* film of β′-TaRu(101) on pyroxene-type BiGaO3(001), coincidence cell 2: ML-r2SCAN+rVV10 (remark: this method failed a lab check) work of separation (WoS) 2.44 J m⁻²
* film of L12 NbRh3(100) on orthorhombic Bi2TeO6(010): ML-r2SCAN+rVV10 (remark: this method failed a lab check) work of separation (WoS) 3.70 J m⁻²
* film of tetragonal Ba2ZnN2(101) on tetragonal Sr3Ti2O7(001): ML-r2SCAN+rVV10 (remark: this method failed a lab check) work of separation (WoS) 0.91 J m⁻²
* R3m NiS(02-21) on Pnma Ni3B(011): ML-r2SCAN+rVV10 (remark: this method failed a lab check) work of separation (WoS) 2.82 J m⁻²